Crystal, Functional, Remark, Conduction band lineup (second layer measured from the first layer) [eV]
junction between La₀.₅Y₀.₅GaO₃ and Sr₀.₅Ca₀.₅HfO₃ grown on NaNbO₃(001), an ML model of a dielectric-dependent hybrid + SOC, this method failed a lab check, 0.14
β-Al0.75Ga1.25O3/β-Al0.75In0.25GaO3 on β-Ga2O3(001), an ML model of a dielectric-dependent hybrid + SOC, this method failed a lab check, -0.20
junction between La₀.₅Y₀.₅Al₀.₂₅Sc₀.₇₅O₃ and SrSnO₃ grown on KTa₀.₇₅Sb₀.₂₅O₃(001), an ML model of a dielectric-dependent hybrid + SOC, this method failed a lab check, -2.59
junction between β-(Al₀.₂₅Ga₀.₇₅)₂O₃ and β-(Al₀.₇₅In₀.₂₅)₂O₃ grown on β-Al₀.₇₅Ga₁.₂₅O₃(001), an ML model of a dielectric-dependent hybrid + SOC, this method failed a lab check, 0.35
junction between β-Al₀.₅In₀.₅GaO₃ and β-Ga₂O₃ grown on β-Ga₂O₃(2̄01), an ML model of a dielectric-dependent hybrid + SOC, this method failed a lab check, -0.10
junction between NaTaO₃ and SrSnO₃ grown on SrSn₀.₅Ti₀.₅O₃(001), an ML model of a dielectric-dependent hybrid + SOC, this method failed a lab check, -0.18
junction between YScO₃ and PbSn₀.₂₅Ti₀.₇₅O₃ grown on GdInO₃(001), an ML model of a dielectric-dependent hybrid + SOC, this method failed a lab check, -3.03
junction between β-(Al₀.₇₅Ga₀.₂₅)₂O₃ and β-AlGaO₃ grown on β-Al₀.₂₅Ga₁.₇₅O₃(010), an ML model of a dielectric-dependent hybrid + SOC, this method failed a lab check, -0.39
junction between β-AlIn₀.₅Ga₀.₅O₃ and β-(In₀.₂₅Ga₀.₇₅)₂O₃ grown on β-AlIn₀.₅Ga₀.₅O₃(2̄01), an ML model of a dielectric-dependent hybrid + SOC, this method failed a lab check, -0.45
BiAl0.75Ga0.25O3/PbTiO3 on KTaO3(001), an ML model of a dielectric-dependent hybrid + SOC, this method failed a lab check, 0.05
junction between β-(Al₀.₇₅Ga₀.₂₅)₂O₃ and β-Al₀.₇₅In₀.₂₅GaO₃ grown on β-Ga₂O₃(001), an ML model of a dielectric-dependent hybrid + SOC, this method failed a lab check, -0.83
β-In0.5Ga1.5O3/β-Al0.75In0.5Ga0.75O3 on β-Al0.5In0.25Ga1.25O3(−201), an ML model of a dielectric-dependent hybrid + SOC, this method failed a lab check, 0.36
junction between β-(In₀.₁₂₅Ga₀.₈₇₅)₂O₃ and β-(In₀.₂₅Ga₀.₇₅)₂O₃ grown on β-Al₁.₂₅Ga₀.₇₅O₃(010), an ML model of a dielectric-dependent hybrid + SOC, this method failed a lab check, -0.30
Y0.5Bi0.5ScO3/Ba0.5Sr0.5TiO3 on PrScO3(001), an ML model of a dielectric-dependent hybrid + SOC, this method failed a lab check, -1.49
junction between β-AlIn₀.₅Ga₀.₅O₃ and β-Al₀.₇₅In₀.₅Ga₀.₇₅O₃ grown on β-In₀.₂₅Ga₁.₇₅O₃(010), an ML model of a dielectric-dependent hybrid + SOC, this method failed a lab check, -0.07
junction between β-(In₀.₁₂₅Ga₀.₈₇₅)₂O₃ and β-(Al₀.₇₅Ga₀.₂₅)₂O₃ grown on β-In₀.₂₅Ga₁.₇₅O₃(010), an ML model of a dielectric-dependent hybrid + SOC, this method failed a lab check, 1.58